Approximate values from a learned model (not first-principles results)

We ran ML-r²SCAN shifted to the HSE06 gap on CaSiTeO6 (P-31c) and found that its refractive index nc at 589 nm is 1.74.

When AgNi2Ir3 (P6/mmm) is calculated with ML-r2SCAN, the absorption cross section per particle volume (C_abs/V) for a small sphere immersed in water, 700 to 1350 nm is 2.27 μm²/μm³.

When ZrVGe2 (Immm) is calculated with ML-r2SCAN, the Poisson's ratio (μ) is 0.225.

We ran ML-r²SCAN+U on MnV3O8 (P1) and found that its vibrational Helmholtz energy A_vib at 200 K is 62.4 meV/atom.